Output of a DFT surrogate (not simulated directly).

LaZr2Te4 [C2/m] by ML-PBEsol -> bulk resistivity at room temperature 125 μΩ cm
Ni3Ge [Pmmn] by ML-r2SCAN -> bulk resistivity at room temperature 10.6 μΩ cm
Sc2Ti6Cu3Ag [P2/c] by ML-r2SCAN -> bulk resistivity at room temperature 111 μΩ cm
Y3Mg3CuAu2 [P-62m] by ML-r2SCAN -> bulk resistivity at room temperature 38.5 μΩ cm
YNi3B2 [P6/mmm] by ML-PBEsol -> bulk resistivity at room temperature 27.1 μΩ cm
Ca4AgH4 [I4/m] by ML-r2SCAN -> bulk resistivity at room temperature 28.6 μΩ cm
Zn8Si16Pt49Rh7 [Aea2] by ML-PBEsol -> bulk resistivity at room temperature 38.2 μΩ cm
Ni2HfGa [P63/mmc] by ML-r2SCAN -> bulk resistivity at room temperature 25.3 μΩ cm
Sc2RuGa8 [P4/mmm] by ML-PBEsol -> bulk resistivity at room temperature 19.9 μΩ cm
InMoN2 [C2/m] by ML-r2SCAN -> bulk resistivity at room temperature 56 μΩ cm
Y2In4Ga3Te3 [P-43m] by ML-r2SCAN -> bulk resistivity at room temperature 63 μΩ cm
Pd5BiP [P4/mmm] by ML-r2SCAN -> bulk resistivity at room temperature 28.5 μΩ cm
LaGaBi2 [P4/mmm] by ML-r2SCAN -> bulk resistivity at room temperature 37.3 μΩ cm
Zr3Ga6Si2C3 [P3m1] by ML-r2SCAN -> bulk resistivity at room temperature 22.4 μΩ cm
Zr2Sc15TiSi18 [P42/nmc] by ML-r2SCAN -> bulk resistivity at room temperature 64 μΩ cm
Sc3Ga2SiNi12 [P-3m1] by ML-r2SCAN -> bulk resistivity at room temperature 31.3 μΩ cm
Ta4ReO4 [I4/m] by ML-r2SCAN -> bulk resistivity at room temperature 55 μΩ cm
Ta4Mn3Ru [Pmmm] by ML-r2SCAN -> bulk resistivity at room temperature 12.0 μΩ cm
MgCu6Pd5 [P-3m1] by ML-r2SCAN -> bulk resistivity at room temperature 3.31 μΩ cm
MnGd7N8 [Fm-3m] by ML-r2SCAN -> bulk resistivity at room temperature 63 μΩ cm
Zr3O2 [Amm2] by ML-PBEsol -> bulk resistivity at room temperature 58 μΩ cm
BaCuAu [P63/mmc] by ML-r2SCAN -> bulk resistivity at room temperature 18.1 μΩ cm
TaPt7 [P-3] by ML-r2SCAN -> bulk resistivity at room temperature 35.2 μΩ cm
CaMg8V14Ag7 [I4/mmm] by ML-r2SCAN -> bulk resistivity at room temperature 49 μΩ cm